A fitted model's guesses for materials that may not exist (not first-principles results):

Compound	Symmetry	Functional	K0 [GPa]
NbO₂Br (niobium dioxide bromide)	P4/n	ML-DFT (r2SCAN)	30.1